Properties predicted by machine learning for known or invented materials:

With ML-DFT (r2SCAN), we obtain for Co6Ge2N (#189) a λ × ρ0 of 30.1 ×10⁻¹⁶ Ω m².

With ML-r²SCAN+rVV10, we obtain for AuRuS4 (#10) a λ × ρ0 of 51.2 ×10⁻¹⁶ Ω m².

With ML-DFT (r2SCAN), we obtain for Ca2PdCu2Zn2 (#166) a λ × ρ0 of 12.5 ×10⁻¹⁶ Ω m².

With ML-DFT (r2SCAN), we obtain for Mo7Ir (#200) a λ × ρ0 of 10.5 ×10⁻¹⁶ Ω m².

Calculations on SrGa5 (#191) with ML-DFT (r2SCAN) yield a λ × ρ0 of 11.3 ×10⁻¹⁶ Ω m².

Calculations on SrAg9Zn2 (#141) with ML-DFT (r2SCAN) yield a λ × ρ0 of 16.8 ×10⁻¹⁶ Ω m².

With ML-DFT (r2SCAN), we obtain for Y4Co7Si6 (#229) a λ × ρ0 of 28.0 ×10⁻¹⁶ Ω m².

With ML-DFT (r2SCAN), we obtain for V6Ni3Sn2Ge (#123) a λ × ρ0 of 22.1 ×10⁻¹⁶ Ω m².